# Approximate values from a learned model (not simulated directly)

We ran ML-r2SCAN meta-GGA on the neutral O vacancy (V_O) in Rb6Ge2O7 [P21/c] (oxygen-rich environment) and found that its defect formation enthalpy ΔHf is 3.73 eV.
When BaTi0.5Ge0.5O3/AgTaO3 on PbSn0.75Ti0.25O3(001) is calculated with an ML model of a dielectric-dependent hybrid + spin-orbit coupling (remark: this method failed a lab check), the valence band offset (BaTi0.5Ge0.5O3 relative to AgTaO3) is -0.41 eV.
When Os(0001) on an A-type sesquioxide-type La2O3(0001) substrate is calculated with ML-r²SCAN+rVV10 (remark: this method failed a lab check), the interfacial cleavage energy is 1.27 J/m².
When U6Fe4Cu5AsO19 [Cc] is calculated with ML-r²SCAN+U, the predicted Eg is 0.70 eV.
When the tetragonal Sn(110)/orthorhombic ZrGe2(021) interface, coincidence cell 3 is calculated with ML-r²SCAN+rVV10 (remark: this method failed a lab check), the work of separation (WoS) is 1.36 J/m².
We ran ML-r²SCAN+rVV10 with HSE06 band edges on trigonal MgCl2(0001) deposited on monoclinic Y2SiO5(10-1) and found that its valence band offset (MgCl2 relative to Y2SiO5) is -1.29 eV.
When P-3m1 Sc2C(0001) on F-43m GaAs(111)A, fit 2 is calculated with ML-r²SCAN+rVV10 (remark: this method failed a lab check), the work of separation (WoS) is 2.58 J/m².
When P substituting for N (P_N) in Y2(CN2)3 (yttrium carbodiimide) [R-3c] is calculated with ML-r²SCAN with HSE06 band edges (remark: further charges may be stable), the (0/+) CTL above the VBM is 1.31 eV.
When the (0001) surface of LaNi4CuGa2 [R-3m] is calculated with ML-r2SCAN meta-GGA, the surface energy per unit area is 1.36 J/m².
We ran an ML model of a learned potential on a-Si0.72Y0.24Mg0.04O0.939N0.601 and found that its mass density is 3.38 g/cm^3.
We ran ML-r2SCAN meta-GGA on Ti4GaN3 [Cmcm] and found that its B0 is 222 GPa.
When AsPI2 [P3m1] is calculated with ML-r²SCAN+rVV10, the average electron effective mass is 0.32 m₀.